# Learned estimates of DFT results

formula  symmetry  theory  result
Rb2GeSe2  Immm  ML-r²SCAN  electronic permittivity by r2SCAN 4.53
ZnBeTe2  R3m  ML-r²SCAN  electronic permittivity by r2SCAN 7.29
Ba2ZnMoO6  I4/mmm  ML-r²SCAN+U and HSE06  electronic permittivity 4.68
Zn2(SbSe3)(SeH)  P21  ML-HSE  electronic permittivity 6.58
MnTe6Mo3S13O5  Cmm2  ML-HSE  electronic permittivity 6.69
SnMg3Te4  I-42m  ML-HSE  electronic permittivity 6.59
aluminum oxide hydroxide  I4/m  ML-HSE  electronic permittivity 2.57
Ag3CdVS5  I-42d  ML-r²SCAN and r²SCAN+rVV10  electronic permittivity 8.5
AlZn2AgO4  I-42m  ML-HSE  electronic permittivity 3.71
LuY3La4N8  Cm  ML-r²SCAN  electronic permittivity by r2SCAN 9.4
Zr2Hf6Ba12Se21S7  P21  ML-r²SCAN  electronic permittivity by r2SCAN 6.77
AuGa6AlO12  P-31m  ML-r²SCAN  electronic permittivity by r2SCAN 4.38
Al2SbAs  P-4m2  ML-r²SCAN and r²SCAN+rVV10  electronic permittivity 9.3
CeSrN2  P63/mmc  ML-r²SCAN  electronic permittivity 8.5
Te3As2  I-42d  ML-r²SCAN  electronic permittivity 20.1
MgNaRbI4  Pnma  ML-r²SCAN  electronic permittivity by r2SCAN 2.96